| Formula | Space group | Case | Theory | Remark | Result |
|---|---|---|---|---|---|
| Rh12Mn | Im-3, cubic | neutral Mn-site vacancy, Mn-rich | ML-r2SCAN | - | formation energy 2.85 eV |
| Ti2Eu2O7 | Fd-3m, cubic | Eu vacancy migration, ion charge: 3, path: the easiest | ML-r²SCAN on a learned potential's paths | - | migration barrier 2.40 eV |
| amorphous Mo59Hf41 oxide | - | - | ML-r²SCAN+rVV10 | a learned potential made the glass | density 6.12 g/cm³ |
| Sc3Ca2BO8 | Pmmn, orthorhombic | - | ML-r²SCANh | without LO-TO splitting | highest zone-center phonon frequency 1036 cm-1 |